Predictions of a model fitted to DFT for known or invented materials (not calculations):

When Ba2InPbS5 [Cmc21] is calculated with ML-r²SCAN+rVV10, the ωp is 1.49 eV.
When the (211) facet of Y3ZrCl [Pm-3m, no. 221] is calculated with ML-r²SCAN, the work function Φ is 3.01 eV.
When Al0.6875Ga0.3125As/Ge on Si0.5Ge0.5(110) is calculated with ML-HSE06 with spin–orbit coupling (remark: this method failed a lab check), the valence-band edge of Al0.6875Ga0.3125As above that of Ge is -1.04 eV.
We ran ML-r²SCAN+rVV10 with HSE06 band edges on cubic LaNi2(111) on a cubic BAs(111)A substrate, coincidence cell 3 (remark: this method failed a lab check) and found that its barrier height ΦBn is 1.19 eV.
We ran ML-r²SCAN on the (110) facet of LaScSiO5 [C2/c, no. 15] and found that its specific surface energy is 1.14 J m-2.
When amorphous Zr57Hf24Ta19 oxide is calculated with ML-r²SCAN with HSE06's shift (remark: a learned potential made the glass; this method failed a lab check), the estimated Eg (Tauc) is 4.93 eV.
When VPd3 on an AlGaN2(0001) substrate is calculated with ML-r²SCAN with HSE06 band edges (remark: this method failed a lab check), the barrier height ΦBn is 1.87 eV.
We ran ML-r²SCAN+rVV10, from the Fermi surface on VZnS2 [P-6m2] and found that its average plasma frequency is 1.62 eV.